crystal; space group; case; functional; remark; IP [eV]
Ag7AlNb2O10(100) surface; P-1; -; ML-DFT-r2SCAN; -; 5.51
Li2SrTiSe4(211) surface; I-42m; -; ML-DFT-r2SCAN; -; 5.54
CsIF4(100) surface; I4/mcm; -; ML-r²SCAN+rVV10; -; 6.65
LiReO4(101) surface; I4_1/a; -; ML-DFT-r2SCAN; -; 8.14
Pr3Si2S8Cl(20-1) surface; C2/c; -; ML-DFT-r2SCAN; 4f levels left out; 6.60
Ca4O3Te(2-13) surface; P-1; -; ML-r²SCAN+rVV10; -; 3.84
Ba4N2HBr(0001) surface; R-3m; -; ML-DFT-r2SCAN; -; 4.39
CaAl2O4(010) surface; Cmcm; -; ML-r²SCAN+rVV10; -; 5.37
ZnIn2Sb2Cl2(010) surface; Pmn2_1; -; ML-r²SCAN+rVV10; -; 5.61
KTiTe2(10-11) surface; P-3m1; -; ML-r²SCAN+rVV10; -; 3.47
AlZn5InSbN7; P-6m2; (0001) surface; ML-r²SCAN+rVV10; -; 4.96
W5O12F6(11-2) surface; C2/c; -; ML-DFT-r2SCAN; -; 8.93
CaGa2P2(210) surface; P2/m; -; ML-r²SCAN+rVV10; -; 3.82
SrMgSnS4(211) surface; P4_122; -; ML-r²SCAN+rVV10; -; 5.54
Ga3RhO6(0001) surface; R-3; -; ML-DFT-r2SCAN; -; 5.69
Ni2(SnO3)Cl2(001) surface; P2_1/m; -; ML-r²SCAN+U+rVV10; -; 7.53